Surrogate-model predictions

{"compound": "4H-SiC", "system": "B(Si)–Bi(C) pair", "method": "ML-estimated HSE06", "remark": "shallow levels aren't counted", "transition level above valence band (+1/0) [eV]": 0.76}
{"compound": "alpha-Al2O3", "space_group": "R-3c", "system": "F on O's site next to Mo on Al's site", "method": "ML-HSE06", "remark": "shallow levels aren't counted", "transition level above valence band (+4/+3) [eV]": 1.2}
{"compound": "monoclinic HfO2", "space_group": "P21/c", "system": "V(Hf)–Cu(i) pair", "method": "ML-HSE06", "binding energy (positive if they attract) (v_Hf(-4) + Cu_i(+2) → v_Hf–Cu_i(-2)) [eV]": 4.4}
{"compound": "zinc-blende Si0.5Ge0.5", "space_group": "F-43m", "system": "Sb(Si)–K(i) pair, ordered mixed crystal", "method": "ML-HSE06", "binding energy (positive if they attract) (between neutral defects) [eV]": 0.03}
{"compound": "monoclinic Ga2O3", "system": "C(O)–F(i) pair", "method": "surrogate HSE06", "binding energy (positive if they attract) (C_O(+4) + F_i(-1) → C_O–F_i(+3)) [eV]": 1.97}
{"compound": "wurtzite GaN", "space_group": "P63mc", "system": "interstitial Be next to interstitial Cu", "method": "ML-HSE06", "binding energy (positive if they attract) (Fermi level at mid-gap) [eV]": -0.58}
{"compound": "quartz (SiO2)", "space_group": "P3221", "system": "Ag(Si)–Sn(Si) pair", "method": "ML-predicted HSE06", "remark": "shallow levels aren't counted", "transition level below conduction band (0/-1) [eV]": 6.02}